Estimates from a network trained on simulations for known or invented materials.

When KSrTlVGa2Br12 in No. 4 is calculated with ML-r²SCAN+U+rVV10, the density is 4.21 g/cm³. When BaOs(ThO4)2 in No. 12 is calculated with ML-r2SCAN, the density is 8.11 g/cm³. We ran ML-HSE06 on yttrium aluminum antimonide (Y5Al2Sb) in No. 140 and found that its density is 4.71 g/cm³. We ran ML-r2SCAN on Ni5GaSn2 in I4/mcm and found that its density is 9.3 g/cm³. When CoCuGe2 in Pmn21 is calculated with ML-r2SCAN, the density is 8.03 g/cm³. When strontium ruthenium oxide (SrRu2O8) in No. 82 is calculated with ML-r2SCAN, the density is 3.96 g/cm³. We ran ML-r2SCAN on RuIrSiP7 in No. 61 and found that its density is 5.66 g/cm³. When CeIrSO in No. 129 is calculated with ML-r2SCAN, the density is 9.5 g/cm³.